Formula  Method  Remark  Ideal work of separation (W_sep) [J m⁻²]
PrMg (100) (Pm-3m)/SrZnF4 (001) (I41/a)  ML-r2SCAN+rVV10  this method failed a lab check  2.0